Predictions of a model fitted to DFT (not simulated directly)

| Crystal | Symmetry | Method | Remark | Result |
|---|---|---|---|---|
| BiAl3Te6 | P-31m | ML-r2SCAN meta-GGA | - | estimated hydrostatic deformation potential of the gap (dE_g/dlnV) 1.40 eV |
| Sc(0001) on Sr-terminated orthorhombic perovskite-structured SrZrO3(101) | - | ML-r2SCAN+rVV10 | this method failed a lab check | W_adh (upper limit 2 × metal surface energy) 1.61 J m-2 |